Q: What does ML-r2SCAN with HSE06 band edges give for an O monovacancy in rhombohedral RaIn₂Sb₂O₇ [No. 155] (remark: further charges may be stable)?
A: The E_CBM - E(0/-1) is 0.16 eV.

Task: estimate the ML-r2SCAN with HSE06 band edges result for C incorporated on the O sublattice in rhombohedral Ca₃WO₆ [No. 148] (remark: further charges may be stable).
Answer: E_CBM - E(0/-1) 1.63 eV

Task: estimate the ML-r2SCAN with HSE06 band edges result for Sb on the F site in tetragonal CaMgSbF [No. 129] (remark: further charges may be stable).
Answer: E_CBM - E(0/-1) 0.20 eV

Q: What does ML-HSE give for Mn on Mo's site in NdMoO4Br [P-1] (remark: further charges may be stable; 4f levels left out)?
A: The E_CBM - E(0/-1) is 2.38 eV.

Task: estimate the ML-r2SCAN with HSE06 band edges result for Si incorporated on the P sublattice in monoclinic CoP₂ [No. 14] (remark: further charges may be stable).
Answer: E_CBM - E(0/-1) 0.68 eV

Q: What does ML-DD-RSH-CAM give for Si incorporated on the Mg sublattice in monoclinic Ca₅MgTe₆ [No. 12] (remark: further charges may be stable)?
A: The E_CBM - E(0/-1) is 0.72 eV.

Q: What does ML-r2SCAN+rVV10 with HSE06 band edges give for Mg incorporated on the Ga sublattice in cubic GaAl₃Sb₄ [No. 215] (remark: further charges may be stable)?
A: The E_CBM - E(0/-1) is 1.10 eV.

Q: What does ML-r2SCAN+rVV10 with HSE06 band edges give for La incorporated on the Cd sublattice in orthorhombic MgCd₃Te₄ [No. 38] (remark: further charges may be stable)?
A: The E_CBM - E(0/-1) is 0.01 eV.

Q: What does ML-HSE give for Sn incorporated on the As sublattice in β-LiAsSe₂ (remark: further charges may be stable)?
A: The E_CBM - E(0/-1) is 0.53 eV.

Q: What does ML-HSE give for S incorporated on the F sublattice in orthorhombic MgGaF₅ [No. 20] (remark: further charges may be stable)?
A: The E_CBM - E(0/-1) is 3.18 eV.

Task: estimate the ML-HSE result for Cl incorporated on the O sublattice in monoclinic Ca₄Al₂Si₂O₁₁ [No. 5] (remark: further charges may be stable).
Answer: E_CBM - E(0/-1) 1.09 eV

Q: What does ML-r2SCAN with HSE06 band edges give for Mn incorporated on the Al sublattice in monoclinic Ca₃Al₂P₄ [No. 15] (remark: further charges may be stable)?
A: The E_CBM - E(0/-1) is 1.47 eV.

Task: estimate the ML-r2SCAN+rVV10 with HSE06 band edges result for Li incorporated on the Hg sublattice in orthorhombic Hg₃CdS₄ [No. 31] (remark: further charges may be stable).
Answer: E_CBM - E(0/-1) 0.84 eV

Task: estimate the ML-r2SCAN with HSE06 band edges result for an O monovacancy in monoclinic NaGeSbO₅ [No. 15] (remark: further charges may be stable).
Answer: E_CBM - E(0/-1) 0.15 eV

Task: estimate the ML-r2SCAN with HSE06 band edges result for Se on the Cd site in orthorhombic CdZnSe₂ [No. 33] (remark: further charges may be stable).
Answer: E_CBM - E(0/-1) 0.32 eV

Q: What does ML-HSE give for a Se substitutional in triclinic P [No. 2] (remark: further charges may be stable)?
A: The E_CBM - E(0/-1) is 0.57 eV.

Q: What does ML-HSE give for an interstitial H atom in trigonal Li₃DySb₂ [No. 164] (remark: further charges may be stable; 4f levels left out)?
A: The E_CBM - E(0/-1) is 0.13 eV.

Q: What does ML-HSE give for Be incorporated on the B sublattice in zinc-blende BN (remark: further charges may be stable)?
A: The E_CBM - E(0/-1) is 5.38 eV.

Q: What does ML-r2SCAN+rVV10 with HSE06 band edges give for Al on S's site in Al7S10 [R32] (remark: further charges may be stable)?
A: The E_CBM - E(0/-1) is 1.10 eV.

Task: estimate the ML-HSE result for N incorporated on the O sublattice in schafarzikite-type MgSb₂O₄ (remark: further charges may be stable).
Answer: E_CBM - E(0/-1) 2.18 eV

Q: What does ML-r2SCAN with HSE06 band edges give for C incorporated on the Bi sublattice in monoclinic BiB₃O₆ [No. 14] (remark: further charges may be stable)?
A: The E_CBM - E(0/-1) is 2.60 eV.

Q: What does ML-r2SCAN with HSE06 band edges give for Co on Zn's site in Zn3BeS4 [I-42m] (remark: further charges may be stable)?
A: The E_CBM - E(0/-1) is 1.11 eV.

Task: estimate the ML-HSE result for a Zn monovacancy in tetragonal ZnAlS₂ [No. 122] (remark: further charges may be stable).
Answer: E_CBM - E(0/-1) 2.17 eV

Q: What does ML-DD-RSH-CAM give for a Cu monovacancy in triclinic CuHg₃InS₅ [No. 1] (remark: further charges may be stable)?
A: The E_CBM - E(0/-1) is 0.61 eV.